Estimates, from a fitted model

For each compound: ML-estimated band gap [electron-volts]; ML-estimated average atomic volume [Å³/atom]; ML-estimated shear modulus [GPa]
Sn0.35Te0.5Pb0.5Se0.65: 0.28 30.0 16.1
ZnIn<sub>1.9</sub>Bi<sub>0.1</sub>Se<sub>4</sub>: 1.75 26.9 19.0
Co<sub>0.96</sub>ScNi<sub>0.04</sub>Cd<sub>3</sub>O<sub>6</sub>: 2.21 12.23 52
Sn0.965Mg0.035O2: 3.90 11.80 99
InAs<sub>0.07</sub>P<sub>0.93</sub>: 1.29 25.5 33.4
ScTl<sub>0.75</sub>Ag<sub>0.25</sub>P<sub>2</sub>Se<sub>6</sub>: 1.50 26.0 12.6
Cs2KScBr6: 4.23 37.1 8.5
Zr0.97Ta1.03N3.03O0.12: 1.72 11.28 139
Ge<sub>3</sub>Bi<sub>3</sub>O<sub>10.4</sub>S<sub>0.1</sub> (C2/m): 3.34 14.68 35.8
K3GdCl5.3H0.7: 5.79 27.4 10.4
Fe0.43Ta1.57O4: 2.10 11.45 86
Gd<sub>0.05</sub>Ga<sub>1.95</sub>O<sub>3</sub>: 5.07 10.52 80
Cs<sub>3</sub>As<sub>2</sub>F<sub>9</sub>: 5.49 21.1 6.6
Ca0.14Sn0.86S: 1.21 24.5 21.4
BiTeH: 0.49 23.9 12.9
HoNaTe<sub>2</sub>: 2.19 31.2 19.8
SnAg<sub>2</sub>NiSe<sub>4</sub>: 0.85 24.2 14.0
RbSmCdS<sub>3</sub>: 3.07 27.3 18.2
Ca<sub>3</sub>Mo<sub>2</sub>N<sub>6</sub>: 1.90 15.01 46.6
Ta<sub>3</sub>Cl<sub>8</sub> (R-3m): 1.20 23.0 15.2
GaAs<sub>0.97</sub>P<sub>0.03</sub>: 1.44 22.6 46.7
TaAg3Te4: 1.65 30.9 10.0
Cd<sub>5</sub>O<sub>0.15</sub>S<sub>0.85</sub>Se<sub>4</sub>: 1.75 27.1 15.8
TlAg<sub>9</sub>Se<sub>5</sub>: 0.48 21.7 13.2
TlPPbO4: 3.68 16.65 17.5
Cs<sub>2</sub>Ga<sub>2</sub>O(PO<sub>4</sub>)<sub>2</sub>: 6.04 16.96 21.3
Bi<sub>2</sub>Te<sub>2.56</sub>Se<sub>0.44</sub>: 0.22 33.1 19.2
Cs<sub>6</sub>W<sub>6</sub>Se<sub>2</sub>S<sub>25</sub>: 1.93 28.2 8.2
K<sub>3</sub>Al<sub>3</sub>Si<sub>7</sub>Se<sub>20</sub>: 3.01 26.6 12.7
Ba3SmScS6: 2.44 26.6 30.9
LiGaSiSe4: 3.08 23.9 18.3
LaLiSe2: 2.56 25.0 24.2